Surrogate-model predictions

ML-HSE06 predicts that a nearest-neighbor pair of silicon substituting for aluminum and a P_Al substitution in α-Al2O3 (remark: shallow levels aren't counted) has a distance of the -3/-5 level below the conduction band of 0.36 eV.
ML-predicted HSE06 gives a nearest-neighbor pair of a Cr atom at an interstitial site and Si at a Sn site in litharge-type SnO (remark: shallow levels aren't counted) a +2/+1 level below the conduction band minimum of 0.05 eV.
surrogate HSE06 predicts that the Ge_Si-Zn_Si complex in α-quartz SiO2 (remark: shallow levels aren't counted) has a transition level below conduction band (-1/-2) of 4.96 eV.
surrogate HSE06 predicts that Te occupying one O site paired with the Ti_Si substitutional defect at nearest-neighbour distance in orthorhombic Si2N2O (remark: shallow levels aren't counted) has a -1/-2 transition level relative to the CBM (downward) of 0.99 eV.